tetragonal Cr2AgSn9 [P4/mmm] by ML-r2SCAN => estimated band gap 0.00 eV